Machine-learning estimates, not calculations

Compound & Functional & Remark & Result \\
\hline
Ti₃SiC₂(0001) [P6₃/mmc] covered by CrB₄(001) [Pnnm] & ML-estimated r²SCAN+rVV10 & - & separation work 5.2 J/m2 \\
P6/mmm BaAg5(10-10) on I4/mmm TiGa3(101) & ML-estimated r²SCAN+rVV10 & - & separation work 2 J/m2 \\
I4/mmm In(001) on Fddd TiGe2(111) & ML-estimated r²SCAN+rVV10 & - & separation work 1.19 J/m2 \\
Sc₂Se₃(001) [Fddd] covered by AgAlS₂(110) [I4̄2d] & ML-estimated r²SCAN+rVV10 & - & separation work 0.55 J/m2 \\
SrHBr(001) [P4/nmm] covered by Ta(100) [Im3̄m] & ML-estimated r²SCAN+rVV10 & this method failed a lab check: work of separation & separation work 0.55 J/m2 \\
Rh(111) [Fm3̄m] covered by TmAu(110) [Pm3̄m] & ML-estimated r²SCAN+rVV10 & - & separation work 3.98 J/m2 \\
K₂MgH₄(001) [I4/mmm] covered by Sr₂Nb₅O₉(001) [P4/mmm] & ML-estimated r²SCAN+rVV10 & this method failed a lab check: work of separation & separation work 1.64 J/m2 \\
Ni₃N(112̄1) [P6₃22] covered by RuO₂(110) [P4₂/mnm] & ML-estimated r²SCAN+rVV10 & - & separation work 2.54 J/m2 \\
Gd₃GaO₆(110) [Cmc2₁] covered by TaN(101̄0) [P6̄m2] & ML-estimated r²SCAN+rVV10 & this method failed a lab check: work of separation & separation work 1.1 J/m2 \\
ZrRu(100) [Pm3̄m] covered by HoTe(100) [Fm3̄m] & ML-estimated r²SCAN+rVV10 & - & separation work 2.6 J/m2 \\
CdSe(110) [F4̄3m] covered by ZnF₂(110) [P4₂/mnm] & ML-estimated r²SCAN+rVV10 & - & separation work 0.36 J/m2 \\
Sn(110) [I4₁/amd] covered by Hf₅Ge₃(101̄0) [P6₃/mcm] & ML-estimated r²SCAN+rVV10 & - & separation work 2.72 J/m2 \\
Os(101̄1) [P6₃/mmc] covered by Al(110) [Fm3̄m] & ML-estimated r²SCAN+rVV10 & - & separation work 4.64 J/m2 \\
Ca₂PI(101̄4) [R3̄m] covered by Cr(110) [Im3̄m] & ML-estimated r²SCAN+rVV10 & this method failed a lab check: work of separation & separation work 1.6 J/m2 \\
film of Na(110) on ZnTiO₃(0001) & ML-estimated r²SCAN+rVV10 & this method failed a lab check: a work of adhesion's change between two substrates & ideal work of separation (W_sep) 1.2 J/m2 \\
BaB₂Se₆(001) [Cmce] covered by Th(111) [Fm3̄m] & ML-estimated r²SCAN+rVV10 & this method failed a lab check: work of separation & separation work 2.6 J/m2 \\
Cu₂HgGeS₄(001) [I4̄2m] covered by Cu₃Au(100) [Pm3̄m] & ML-estimated r²SCAN+rVV10 & this method failed a lab check: work of separation & separation work 1.47 J/m2 \\
AlN(101̄0) [P6₃mc] covered by Si₂N₂O(110) [Cmc2₁] & ML-estimated r²SCAN+rVV10 & - & separation work 1.97 J/m2 \\
GaAs(110) [F4̄3m] covered by UO₃(110) [Pm3̄m] & ML-estimated r²SCAN+rVV10 & - & separation work 1.05 J/m2 \\
Pm-3m SrMg(100) on R-3m B13C2(01-15) & ML-estimated r²SCAN+rVV10 & - & separation work 3.38 J/m2 \\
ThRh₃(100) [Pm3̄m] covered by CuSe₂(010) [Pnnm] & ML-estimated r²SCAN+rVV10 & - & separation work 3.32 J/m2 \\
Y₃Ge₅(001) [Fdd2] covered by Ag₂F(011̄1) [P3̄m1] & ML-estimated r²SCAN+rVV10 & - & separation work 1.71 J/m2 \\
Ag₂ZnSiS₄(010) [Pc] covered by BaHfN₂(001) [P4/nmm] & ML-estimated r²SCAN+rVV10 & - & separation work 0.85 J/m2 \\
V₂AlC(0001) [P6₃/mmc] covered by Pt₂Ge(112̄1) [P6̄2m] & ML-estimated r²SCAN+rVV10 & - & separation work 4.83 J/m2 \\